Machine-learning estimates, not calculations

Compound; System; Method; Remark; Transition level above valence band (+7/+6) [eV]
monoclinic HfO2; interstitial Cr atom complexed with an interstitial vanadium atom; estimated HSE06; shallow levels aren't counted; 0.53